Calculated results with some random noise added

C on O's site next to Cl on O's site in beta-Ga2O3 in C2/m was studied in approximate HSE06, where its pair binding energy for neutral defects (energy cost of separating the pair) equals 1.19 eV.
Sr on Hf's site next to Ta on Hf's site in monoclinic HfO2 in P21/c was studied in approximate HSE06, where its pair binding energy for Sr_Hf (q = -2) + Ta_Hf (q = +1) → (Sr_Hf-Ta_Hf) (q = -1) (energy cost of separating the pair) equals 0.67 eV.